Estimates, from a fitted model

For each compound: ML-estimated energy of formation [eV/atom]; ML-estimated Debye temperature [K]; ML-estimated bulk modulus K [GPa]
S₃Bi -0.26 196 29
CdAl₂Cu -0.10 333 90
C2/c Tl2Se3 -0.23 125 23
LuBr3 -2.12 136 18
LiClO₃ -0.78 352 27
InNiBiBr₂O₉ -0.67 282 58
Au2N 0.54 140 76
Pt₅Sb₂ -0.36 208 190
TaNd₃ 0.04 163 44
GeGa₂O₅ -2.16 524 130
Fe₁.₆₉Al₀.₃₁O₃ -1.97 608 210
FeAs₂O₄ -1.42 306 47
RbAlH₄ -0.29 235 10
Rb₅Cu₃Cl₁₁ -1.60 164 18
CuSb -0.03 241 71
PdBi₃ -0.17 129 54
AlLaRh -0.82 238 90
P63/mcm Sc5As3 -1.28 384 90
AsSeCl₉ (Ima2, no. 46) -0.53 152 9
KYbO₂ -3.01 372 90
KLi3O2 -1.85 578 55
Ge₃Rh₂ -0.47 340 150
CsLaF₄ -3.98 247 44
Zn₂In₃Ga₄Ag₃S₁₄ -0.77 262 54
P₄Ag₂O₁₁ -2.01 326 49
CeCoO₃ -2.71 405 160
YH -0.62 385 66
SnTmNi2 -0.59 311 120
K₂SeS₄ -0.71 204 16
V₃N₂ (Pnma, no. 62) -1.05 688 280
Na₀.₉₆In₁.₄₂Hf₀.₅₈O₄ -2.42 414 130
AgSe -0.10 152 41